The numbers that follow are not calculations or measurements: all are machine-learned estimates of what the specified method would give. Some random noise has been added.

With the surrogate HSE06 functional, the neutral-pair binding energy (positive when the pair is more stable than its separate neutral parts) for zinc-blende GaSb containing a single Ge atom replacing Ga and an extra Hf atom between lattice sites as nearest neighbours works out to about 0.5 eV.
With the surrogate r2SCAN functional, the best-site segregation energy for an extra Cu atom between lattice sites at the interface of Sb on Ge(110) (remark: an idealized interface) works out to -2.0 eV.
Within the surrogate r2SCAN approximation, the dopant segregation energy (best interface site relative to the semiconductor interior, negative if the interface is preferred) for substitutional S on the Ge site placed at the NiSi2-on-Ge(111) interface (remark: an idealized interface) takes the value about -1.9 eV.
Within the surrogate r2SCAN+rVV10 approximation, the relaxed work of separation for the Ga(010)/molybdenum disilicide-type WSi2(101) boundary decorated with 1.1e15 atoms/cm² of C (remark: this method has passed no lab check, and failed one on pairs that react) takes the value 1.6 J/m2.
Next is an interface between C49-TiSi2 and Ge(110) containing the Sb-on-Ge substitution (remark: an idealized interface), where surrogate r2SCAN puts the interfacial dopant segregation energy at -1.56 eV.
When a vacancy whose nearest neighbours include one N and two Sn in Ge (remark: all defects neutral) is treated with surrogate HSE06, the cumulative binding energy is 2.86 eV.
For an extra Au atom on the monolayer and the Li adatom on neighbouring sites in monolayer WSe2, the pair binding strength (energy by which the neutral pair lies below its separate neutral constituents) at the surrogate HSE06 level of theory is about 2.36 eV.
The entry for Zn on Si(110) with a substitutional As atom at the interface (remark: an idealized interface) records the surrogate r2SCAN solute segregation energy (energy with the dopant at its preferred interface site less that with it in the semiconductor) as -1.5 eV.
In the case of the Ca(001)/Ga2O3(100) (β-gallia structure) stack with S at 5.7 atoms per nm² between the layers (remark: not checked against measurements), the work of separation after relaxation from surrogate r2SCAN is 1.26 J/m2.
Entry for the Au(001)/caesium chloride-type RuSi(110) interface with 8.4e14 B atoms per square centimetre (remark: not checked against measurements): surrogate r2SCAN interfacial work of separation (both surfaces relaxed, impurity retained by the one that binds it more strongly) = 2.0 J/m².
The value we adopt for the surrogate HSE06 neutral-pair binding energy (positive when the pair is more stable than its separate neutral parts) of the Au_Be substitutional defect directly beside N at a site normally held by O in BeO is about 2.5 eV.
Property: relaxed work of separation (impurity left on the energetically preferred surface); system: an overlayer of In(101) on wurtzite-type ZnO(11-20) with H at a coverage of 0.58 ML at the buried interface (remark: not checked against measurements); surrogate r2SCAN value: about 0.4 J/m2.
